Predictions of a model fitted to DFT (not first-principles results)

| Crystal | Functional | Remark | Electron Schottky barrier [eV] |
|---|---|---|---|
| germanium(001)–vanadium diboride interface | ML-r2SCAN with HSE06 band edges | this method failed a lab check | 0.6 |
| germanium(001)–Be5Au interface | ML-r2SCAN with HSE06 band edges | this method failed a lab check | 0.6 |
| silicon(110)–Ti5Ge3 interface, with interfacial Te | ML-r2SCAN with HSE06 band edges | this method failed a lab check | 0.2 |
| ScAu on ZnTe(110) | ML-r2SCAN with HSE06 band edges | this method failed a lab check | 0.8 |
| c-BN(110)–TaNi2Ga interface | ML-r2SCAN with HSE06 band edges | this method failed a lab check | 3.0 |
| N-terminated diamond(001)–ScIn3 interface | ML-r2SCAN with HSE06 band edges | this method failed a lab check | 3.3 |
| NbCo2Ga on CdS(10-10) | ML-r2SCAN with HSE06 band edges | this method failed a lab check | 0.1 |
| β-Ga2O3(001)–ScPt3 interface | ML-r2SCAN with HSE06 band edges | this method failed a lab check | 0.3 |
| CdZnTe2(001)–Ni2In3 interface | ML-r2SCAN with HSE06 band edges | this method failed a lab check | 0.6 |
| LaZn4 on 3C-SiC(110) | ML-r2SCAN with HSE06 band edges | this method failed a lab check | 0.7 |
| InGaP2(001)–ScIn3 interface | ML-r2SCAN with HSE06 band edges | this method failed a lab check | 0.5 |
| RuGa on H-terminated diamond(111) | ML-r2SCAN with HSE06 band edges | this method failed a lab check | 4.8 |
| germanium(110)–ScCo interface | ML-r2SCAN with HSE06 band edges | this method failed a lab check | 0.4 |
| 3C-SiC(110)–nickel monosilicide interface | ML-r2SCAN with HSE06 band edges | this method failed a lab check | 0.6 |
| NiGe on GaN(000-1) | ML-r2SCAN with HSE06 band edges | this method failed a lab check | 0.8 |
| gallium phosphide (001)–PdSn3 interface | ML-r2SCAN with HSE06 band edges | this method failed a lab check | 1.3 |